compound; method; interfacial energy γ [J m-2]
ZrNi on top of 4H-SiC(000-1); ML-DFT (r2SCAN); 1.26